ML-r2SCAN+rVV10 predicts that RbAuZrTe3 (P21/m, No. 11) has an electron effective mass m* of 0.61 m₀.